Q: What does ML-r2SCAN+rVV10 with HSE06 band edges give for interstitial H in MgAlSbTe (P-4) (in the growth that favours it most) (remark: further charges may be stable)?
A: The ΔH_f (E_F = E_VBM + E_g/2) is 1.54 eV.

Task: estimate the ML model of the study of a defect (r2SCAN, against HSE06's band edges, with one trapped carrier's self-interaction removed) result for a Li interstitial (Li_i) in orthorhombic Bi2MoO6 (Aea2, no. 41) (remark: further charges may be stable).
Answer: formation energy of the defect with the Fermi level at mid-gap, under growth conditions that favour it 0.01 eV

Q: What does ML-r2SCAN with HSE06 band edges give for an O monovacancy (V_O) in tetragonal Ca3GeO5 (P4/ncc, no. 130) (at the chemical potential limit most favorable to the defect) (remark: further charges may be stable)?
A: The ΔH_f (E_F = E_VBM + E_g/2) is 0.68 eV.

Task: estimate the ML model of the study of a defect (r2SCAN, against HSE06's band edges) result for interstitial Ag in CdZnGe2P4 (I-4) (remark: further charges may be stable).
Answer: formation energy of the defect with the Fermi level at mid-gap, under growth conditions that favour it 2.09 eV

Task: estimate the ML-r2SCAN with HSE06 band edges result for Li replacing Hg (Li_Hg) in orthorhombic Ga3Si4Ag2HgSe7 (Pmn21, no. 31) (at the chemical potential limit most favorable to the defect) (remark: further charges may be stable).
Answer: ΔH_f (E_F = E_VBM + E_g/2) 0.32 eV

Task: estimate the ML-r2SCAN with HSE06 band edges result for N replacing O (N_O) in monoclinic ScNbO4 (C2/c, no. 15) (at the chemical potential limit most favorable to the defect) (remark: further charges may be stable).
Answer: ΔH_f (E_F = E_VBM + E_g/2) 2.08 eV

Task: estimate the ML-r2SCAN+rVV10 with HSE06 band edges result for Fe replacing P (Fe_P) in monoclinic CdSbP (C2, no. 5) (at the chemical potential limit most favorable to the defect) (remark: further charges may be stable).
Answer: ΔH_f (E_F = E_VBM + E_g/2) 2.12 eV

Q: What does ML-r2SCAN with HSE06 band edges give for a Se interstitial (Se_i) in tetragonal ThOSe (P4/nmm, no. 129) (at the chemical potential limit most favorable to the defect) (remark: further charges may be stable)?
A: The ΔH_f (E_F = E_VBM + E_g/2) is 4.35 eV.

Task: estimate the ML model of the study of a defect (r2SCAN, against HSE06's band edges, with one trapped carrier's self-interaction removed) result for Sb replacing Se (Sb_Se) in monoclinic BaSrSn2Se3S (P21, no. 4) (remark: further charges may be stable).
Answer: formation energy of the defect with the Fermi level at mid-gap, under growth conditions that favour it 0.94 eV

Q: What does ML-r2SCAN with HSE06 band edges give for F on O's site in Ba2TiO4 (P21/c) (in the growth that favours it most) (remark: further charges may be stable)?
A: The ΔH_f (E_F = E_VBM + E_g/2) is -0.45 eV.

Task: estimate the ML-r2SCAN+rVV10 with HSE06 band edges result for O vacancy in Li2Ga2SiGeTe4O3 (P21/c) (in the growth that favours it most) (remark: further charges may be stable).
Answer: ΔH_f (E_F = E_VBM + E_g/2) 1.61 eV

Task: estimate the ML-r2SCAN with HSE06 band edges result for N replacing S (N_S) in rhombohedral Mg8Hg3CdS12 (R32, no. 155) (at the chemical potential limit most favorable to the defect) (remark: further charges may be stable).
Answer: ΔH_f (E_F = E_VBM + E_g/2) 3.82 eV